According to ML-r2SCAN, the iron cobalt germanide Fe4Co5Ge (C2/m, monoclinic) has a magnetic moment of 2.07 μB/atom.
According to ML-r2SCAN, the radium yttrium ruthenium oxide Ra4YRu3O12 (C2/m, monoclinic) has a predicted least direct gap slope with log volume of 0.4 eV.
According to ML-r2SCAN, the calcium silver phosphide CaAgP (P6_3/mmc, hexagonal) has a gap slope with pressure of 29 meV/GPa.
According to ML-r²SCAN+rVV10, K2BiNpSb4 (P2/m) has a density of 6.2 g/cm³.
According to ML-r2SCAN, the uranium manganese boride U3MnB8 (P6/mmm, hexagonal) has a magnetic moment of 0.00 μB/atom.
At the ML-r2SCAN level, Ca2Pt3ZnAl4 (P-4m2) shows a reflectance (450 nm) of 64 %.
According to ML-r2SCAN, CrTa2Ga4 (I4/mmm) has an interband ε2 (2 eV) of 20.
According to ML-r2SCAN, ZrTiN2Mg2Al2 (P-4m2) has a mean sound speed of 5.1 km/s.
According to ML-r²SCAN+rVV10, a-As–Se–S (16 at.% As, 65 at.% Se and 19 at.% S) (remark: a learned potential made the glass) has a mean bond length of 2.34 Å.
According to ML-r²SCAN+rVV10, the strontium lutetium oxide Sr3Lu4O9 (R-3, rhombohedral) has a magnetic moment of 0.00 μB/atom.
At the ML-r²SCAN+rVV10 level, Ag2O3SSiSr (P1, triclinic) shows a vibrational free energy (298 K) of 8 meV/atom.
According to ML-r²SCAN with HSE06's shift, a-P-Zr-O-N (cation ratio P:Zr = 96:4, N/(N+O) = 0.27) (remark: a learned potential made the glass; this method failed a lab check) has a refractive index at 633 nm of 1.70.